Cd3(PO4)2 (P21/c) by ML-r²SCAN+U => predicted smallest direct gap 3.27 eV
Rb$_2$KSc$_3$F$_{12}$ (R-3m) by ML-DFT-HSE06 => predicted smallest direct gap 8.66 eV
Li$_2$W$_4$O$_8$I$_3$Br$_7$ (P-1) by ML-DFT-r2SCAN => predicted smallest direct gap 0.94 eV
Te8H12Cl6NiAs2S2 (P21/c) by ML-r²SCAN+rVV10 => predicted smallest direct gap 1.05 eV
C5H7BClNO2 (Pc) by ML-r²SCAN+rVV10 => predicted smallest direct gap 3.53 eV
Li$_4$MoO$_5$ (P-1) by ML-DFT-r2SCAN => predicted smallest direct gap 3.22 eV
Ag$_3$RhGeO$_5$ (C2/m) by ML-DFT-r2SCAN => predicted smallest direct gap 0.88 eV
Ag$_2$HgS$_2$ (P2$_1$/c) by ML-DFT-HSE06 => predicted smallest direct gap 1.59 eV